Source of all values: a machine-learned model estimating the named method's output, not calculations or measurements. Some random noise has been added.

Applied to the nearest-neighbour configuration of one Ba atom in place of a host Ge atom and substitutional Ag on the Ge site in Ge, surrogate HSE06 gives the binding energy (drop in energy from two distant neutral defects to one neutral pair) as 1.59 eV.
Within the surrogate HSE06 approximation, the binding energy (drop in energy from two distant neutral defects to one neutral pair) for one Ag atom in an interstitial position immediately neighbouring substitutional Zr on the Ge site in germanium takes the value about 2.3 eV.
Q: What is the surrogate HSE06 neutral complex binding energy for the Cr interstitial with the Fe interstitial as its nearest neighbour in germanium? A: 1.9 eV.
For Se at a site normally held by Si next to the Cd_Si substitutional defect in Si, the pair dissociation energy (energy needed to split the neutral pair into isolated neutral defects) at the surrogate HSE06 level of theory is 2.9 eV.
The short answer is that the surrogate HSE06 neutral-pair binding energy for silicon containing a single Pt atom replacing Si and the Li_i defect as nearest neighbours is about 1.5 eV.
Within surrogate HSE06, the binding energy for SiGe, ordered as zinc blende (the real alloy is random) with one S atom in an interstitial position sitting right next to one Mg atom in place of a host Si atom (remark: all defects neutral) comes to 1.1 eV.
Surrogate HSE06 | interstitial F as a nearest neighbour of H substituting for Si in SiGe | defect binding energy (pair and separate parts all uncharged, positive means bound) | about 1.94 eV
With surrogate HSE06, the pair binding energy (energy of the isolated neutral defects minus that of the neutral pair) for the 1NN complex of Sc on a host lattice site with interstitial Zr in silicon is 2.4 eV.
Q: What is the surrogate HSE06 pairing energy (isolated neutral defects minus neutral pair, positive if bound) for the first-neighbour pair formed by substitutional W on the Si site and one Mn atom in place of a host Si atom in SiGe? A: about 0.9 eV.
The predicted sequential binding energy (energy with which the preformed neutral cluster holds one further neutral interstitial) for the S_i defect added to a single Sb3V defect in germanium, using surrogate HSE06, is about 1.3 eV.
